Surrogate-model predictions for real and hypothetical materials:

| formula | symmetry | method | Young's modulus [GPa] |
|---|---|---|---|
| Ir4Li5O18Ra4Y | C2/m | ML-DFT-r2SCAN | 143 |